Machine-learning estimates, not calculations

Formula & Functional & Remark & Work of separation [J m-2] \\
\hline
film of orthorhombic IrGe(001) on monoclinic HfZrO4(001) [ferroelectric hafnia (100)] & ML-predicted r2SCAN+rVV10 & this method failed a lab check: work of separation & 1.04 \\
film of orthorhombic InBr(010) on cubic CaS(100) & ML-predicted r2SCAN+rVV10 & - & 0.38 \\
film of tetragonal PrOBr(001) on cubic SrTiO3(100) & ML-predicted r2SCAN+rVV10 & - & 0.4 \\
film of CrB-type NiB(111) on CsCl-type PrMg(100) & ML-predicted r2SCAN+rVV10 & - & 2.9 \\
film of cubic FeCo(110) on orthorhombic Pt3Ge2(100) & ML-predicted r2SCAN+rVV10 & - & 3.55 \\
film of cubic TbHg(100) on hexagonal MoN(10-10) & ML-predicted r2SCAN+rVV10 & - & 3.69 \\
film of hexagonal Tc(10-10) on orthorhombic SrCaSi(001) & ML-predicted r2SCAN+rVV10 & this method failed a lab check: work of separation & 2.39 \\
Pm-3m Ti3AlN(110) on Im-3m Mo(100) & ML-predicted r2SCAN+rVV10 & - & 4.86 \\
film of rhombohedral Sr3P2O8(01-12) on cubic YN(100) & ML-predicted r2SCAN+rVV10 & - & 0.86 \\
film of tetragonal Ta2Ni(110) on face-centered cubic Rh(100) & ML-predicted r2SCAN+rVV10 & - & 6.22 \\
film of NaCl-type NdTe(100) on tetragonal RbN3(001) & ML-predicted r2SCAN+rVV10 & this method failed a lab check: work of separation & 0.65 \\
film of trigonal Sm2O2S(0001) on trigonal SnSe2(0001) & ML-predicted r2SCAN+rVV10 & - & 0.53 \\